{"compound": "ScSBr", "space_group": "F-43m", "method": "ML-HSE06", "electronic permittivity": 4.80}
{"compound": "RbSb4F13", "space_group": "I-4", "method": "ML-r2SCAN", "electronic permittivity": 2.62}
{"compound": "CdCoF6", "space_group": "R-3", "method": "ML-HSE06", "electronic permittivity": 2.85}
{"compound": "Pr3Si2Se8I", "space_group": "C2/c", "method": "ML-HSE06", "electronic permittivity": 6.53}
{"compound": "Sm2SrSiO6", "space_group": "P21/c", "method": "ML-r2SCAN", "electronic permittivity by r2SCAN": 3.87}
{"compound": "FrAl2SbTe2", "space_group": "P2", "method": "ML-r2SCAN", "electronic permittivity by r2SCAN": 6.58}
{"compound": "beryllium tantalum oxide (Be2Ta2O7)", "space_group": "C2/m", "method": "ML-HSE06", "electronic permittivity": 3.74}
{"compound": "Ca6Sc2BiRhO12", "space_group": "P-1", "method": "ML-r2SCAN", "electronic permittivity": 4.55}
{"compound": "lead aluminum oxide (PbAl2O5)", "space_group": "Cmcm", "method": "ML-r²SCANh", "electronic permittivity": 3.78}
{"compound": "SrAu2GeS4", "space_group": "R3", "method": "ML-r²SCAN and r²SCAN+rVV10", "electronic permittivity": 6.20}
{"compound": "sodium thallium calcium oxide (NaTlCaO3)", "space_group": "P21/m", "method": "ML-HSE06", "electronic permittivity": 3.98}
{"compound": "potassium trifluoroberyllate (KBeF3)", "space_group": "Pmm2", "method": "ML-HSE06", "electronic permittivity": 1.86}
{"compound": "La2SbCuS5", "space_group": "Pnma", "method": "ML-HSE06", "electronic permittivity": 9.1}
{"compound": "MgAlSbTe", "space_group": "Pmn21", "method": "ML-HSEsol", "electronic permittivity": 7.24}
{"compound": "Ba4PoO6", "space_group": "R-3c", "method": "ML-r2SCAN", "electronic permittivity by r2SCAN": 4.47}
{"compound": "Tl2MnI4", "space_group": "Pnma", "method": "ML-r²SCAN+U+rVV10 and HSE06", "electronic permittivity": 4.72}
{"compound": "LuLaO3", "space_group": "Pnma", "method": "ML-HSE06, on the structure from r²SCAN+U", "electronic permittivity": 4.11}
{"compound": "copper pyrovanadate (Cu2V2O7)", "space_group": "C2/m", "method": "ML-r2SCAN", "electronic permittivity": 5.27}
{"compound": "calcium protactinium molybdenum oxide (CaPa2MoO8)", "space_group": "Cmmm", "method": "ML-HSE06", "electronic permittivity": 4.63}
{"compound": "ordered Sr0.5Ca0.5In2O4", "space_group": "R3m", "method": "ML-HSE06", "electronic permittivity": 3.65}
{"compound": "Cu2SnPS4F", "space_group": "P212121", "method": "ML-r²SCAN and r²SCAN+rVV10", "electronic permittivity": 7.32}
{"compound": "ordered Sr0.25Ca1.75TaN3", "space_group": "Pc", "method": "ML-HSE06", "electronic permittivity": 4.94}
{"compound": "orthorhombic lithium indium selenide", "method": "ML-HSE06", "electronic permittivity": 5.11}
{"compound": "copper beryllium indium sulfide (CuBe2InS4)", "space_group": "P1", "method": "ML-r2SCAN", "electronic permittivity": 6.26}